Learned estimates of DFT results

triclinic Ca₂Gd₂MgTi₃O₁₂ (space group P1, no. 1) by ML-r2SCAN => total (electronic + ionic) dielectric constant 74
rhombohedral PBO₃ (space group R3̄c, no. 167) by ML-r2SCAN+U, with HSE06's ε∞ => total (electronic + ionic) dielectric constant 7
monoclinic CsAu(N₃)₄ (space group C2/c, no. 15) by ML-r2SCAN => total (electronic + ionic) dielectric constant 5.6
orthorhombic FrK₃Se₂ (space group Pmc2₁, no. 26) by ML-r2SCAN and r2SCAN+rVV10 => total (electronic + ionic) dielectric constant 8